Machine-learning estimates for materials that may not exist.

Compound & Symmetry & Method & ΔH$_f$ [eV per atom] \\
\hline
ZrTiTe & Pnma & ML-r2SCAN & -0.68 \\
Li$_6$Ti$_3$Zn$_2$CdTe$_{12}$ & I$\bar{4}$2m & ML-HSE06 & -0.84 \\
Hf$_3$ZrRu$_{12}$ & Cmcm & ML-r2SCAN & -0.31 \\
Co$_3$Ni$_2$Au$_5$O$_{20}$ & R32 & ML-r2SCAN & -0.40 \\